# Machine-learning estimates (not calculations)

According to ML-HSE06, the Cd2P3Cl (100) surface (space group #15) (from the bulk band edges) has a VBM depth below vacuum of 5.79 eV. At the ML-r2SCAN level, Cs3RbV2O7 (space group #12) shows an average lattice thermal conductivity κ_L at 300 K without isotope scattering (Boltzmann transport equation, r2SCAN) of 0.58 W m⁻¹ K⁻¹. At the ML-TASK level, SnGeTeSe (space group #26) shows a predicted energy gap of 0.85 eV. At the ML-r2SCAN level, an amorphous SiO2–HfO2 dielectric stack incorporating a layer of Tb–Tm–O with cation fractions of 50% Tb and 50% Tm (remark: a learned potential made the glass; this method failed a lab check; the HfO2 is largely crystalline) shows a threshold-voltage change (ΔV_TH) of -0.329 V. At the ML-r2SCAN+rVV10 level, Tl3Cr2TaSe6 (space group #12) shows a predicted energy gap of 0.00 eV. At the ML-HSE06 level, BaSrMgMoO6 (space group P1) shows a predicted energy gap of 3.62 eV. At the ML-r2SCAN level, HfAlC (space group #186) shows an E_f of -0.59 eV per atom. At the ML-r2SCAN with hybrid band edges level, an a-Si0.5Ta0.5O1.93N0.21 gate dielectric on ML WSe2 (remark: a learned potential made the glass; this method failed a lab check) shows a conduction band offset (Si0.5Ta0.5O1.93N0.21 minus WSe2) of 0.51 eV. At the ML-r2SCAN+rVV10 level, Ca2Mg3HgSb4 (space group #164) shows a predicted energy gap of 0.49 eV. According to ML-r2SCAN and r2SCAN+rVV10, BaErAgS3 (space group Cmcm) has a static dielectric constant ε_0 of 15.0. According to ML-r2SCAN+rVV10, amorphous (ZrO2)0.542(TiO2)0.328(Nb2O5)0.079(Ta2O5)0.051 (remark: a learned potential made the glass) has a formation energy per atom (E_form) of -3.39 eV per atom. According to ML-r2SCAN, a Re3Zr electrode on a-SiO2 (remark: a learned potential made the glass; this method failed a lab check) has an effective workfunction Φ_eff of 3.85 eV.